Estimated by a model fitted to DFT

1. P-62m CaP(10-10) with an Im-3m Nb(100) overlayer: ML-predicted r2SCAN+rVV10 (remark: this method failed a lab check: work of separation) work of separation W_sep 2.39 J/m^2
2. R-3m As(0001) with a Pnma NiSi(001) overlayer: ML-predicted r2SCAN+rVV10 work of separation W_sep 1.38 J/m^2
3. Fm-3m Co2MnSi(111) on Pm-3m Ni3Si(110): ML-predicted r2SCAN+rVV10 work of separation W_sep 5 J/m^2
4. film of Na(110) on Ti-terminated 312 MAX-structured Ti3AlC2(0001): ML-predicted r2SCAN+rVV10 (remark: this method has passed no lab check, and failed one on pairs that react) work of separation W_sep 1.31 J/m^2
5. P-3m1 Sc2C(0001) with a Pm-3m ScAl3(111) overlayer: ML-predicted r2SCAN+rVV10 work of separation W_sep 2.66 J/m^2
6. Fm-3m YSb(100) on I4/m Ta4N5(001): ML-predicted r2SCAN+rVV10 work of separation W_sep 1.2 J/m^2
7. Immm Nb3B4(001) on P-3m1 Co2AlSi2(0001): ML-predicted r2SCAN+rVV10 work of separation W_sep 4.35 J/m^2
8. P-3m1 SnS2(0001) with a P42/mbc SeO2(100) overlayer: ML-predicted r2SCAN+rVV10 work of separation W_sep 0.18 J/m^2